## ScY₄La₃O₁₂ [#62]
ML-r²SCAN results
ε∞ (r2SCAN): 4.23

## amorphous Sc51Al40Si9 oxide
ML-r²SCAN results
remark: a learned potential made the glass
predicted Eg including tail states: 4.16 eV